Crystal, Space group, Case, Theory, Remark, Result
Ta9Cr6Fe3Ir14, Pm-3n, "Ta and Fe on each other's sites, charge: 0", ML-r2SCAN meta-GGA, -, formation energy of a pair of neighbouring anti-site defects 0.08 eV
Ir2Si on a ZnS (001) substrate, -, -, ML-r2SCAN with HSE06 band edges, this method failed a lab check, barrier height ΦBn 1.44 eV
Ge0.90625Sn0.09375/In0.75Al0.25P on GaAs(001), -, -, ML-HSE06 with spin–orbit coupling, this method failed a lab check, CBO (In0.75Al0.25P − Ge0.90625Sn0.09375) 0.31 eV
Na4Y25Si12B16, R3m, (11-20) facet, ML-RPBE, -, nitrogen adsorption energy calculated with the RPBE functional -1.92 eV
amorphous Te35S65, -, -, ML-r2SCAN+rVV10, a learned potential made the glass, modulus of elasticity 14.5 GPa
Y2AlSiO5N, C2, -, ML-r2SCAN+U, -, valence-band hole effective mass 3.3 m₀
La4PtAg3, P4/mmm, (105) surface, ML-r2SCAN meta-GGA, -, E_surf 0.82 J m⁻²
fcc Ag (111)/tetragonal AlGaAs2 (100) [zincblende (110)], -, -, ML-r2SCAN+rVV10 with HSE06 band edges, this method failed a lab check, barrier height ΦBn 1.01 eV
Rh (001)–Ti-terminated Ti2SnC (0001) interface, -, -, ML-r2SCAN+rVV10, this method failed a lab check, ideal work of separation 6.30 J m⁻²
Cs3I2Cl, P-3m1, -, ML-r2SCAN+rVV10, -, valence-band hole effective mass 4.0 m₀
interface of β-Al0.25In0.5Ga1.25O3 with β-Al0.5In0.5GaO3 (substrate: β-Al0.5In0.25Ga1.25O3(−201)), -, -, an ML model of a dielectric-dependent hybrid with spin–orbit coupling, this method failed a lab check, VBO (β-Al0.25In0.5Ga1.25O3 − β-Al0.5In0.5GaO3) -0.04 eV
Ni2CoGa, I4/mmm, -, ML-r2SCAN meta-GGA, -, plasma energy ħω_p 5.73 eV